Calculated results with some random noise added

Q: What does approximate HSE06 give for Ga on Al's site next to Ge on Al's site in α-Al2O3 [R-3c]?
A: The binding energy with pair and constituents neutral is -0.01 eV.

Task: estimate the approximate HSE06 result for the Sn_Ga substitutional defect with a single Be atom replacing Ga as its nearest neighbour in alpha-GaN.
Answer: binding energy of the pair in charge state 0 0.83 eV

Task: estimate the approximate HSE06 result for the Al_Zr-Ga_Zr pair in monoclinic ZrO2 (remark: the host may rearrange around Al_Zr–Ga_Zr(+1)).
Answer: +1/0 ionization level above the VBM -0.12 eV

Task: estimate the approximate HSE06 result for Al substituting for Si paired with a missing Si atom in 3C-SiC [F-43m] (remark: Al_Si–v_Si(+1) can rearrange into a lower defect; Al_Si–v_Si can rearrange into a lower defect; Al_Si(0) may not be converged; v_Si(+1) can rearrange into a lower defect; v_Si can rearrange into a lower defect).
Answer: binding energy of the pair in charge state +1 0.78 eV

Q: What does approximate HSE06 give for the nearest-neighbour pair of Zr on the Hf sublattice and Lu occupying one Hf site in monoclinic HfO2 [P21/c]?
A: The binding energy when E_F lies at the host's own trapped hole's level is -0.34 eV.

Q: What does approximate HSE06 give for Ga at a site normally held by Hf and one Ti atom in place of a host Hf atom on neighbouring sites in Hf0.5Zr0.5O2 in hafnia's polar orthorhombic form, with Hf and Zr in alternate (001) planes (remark: some electrons of Ga_Hf–Ti_Hf(-4) may be the host's own; the host may rearrange around Ga_Hf–Ti_Hf(-4))?
A: The ε(-3/-4) above the valence band maximum is 5.13 eV.

Q: What does approximate HSE06 give for N on O's site next to a vacancy of O in β-Ga2O3?
A: The pair binding energy at total charge +3 is -0.87 eV.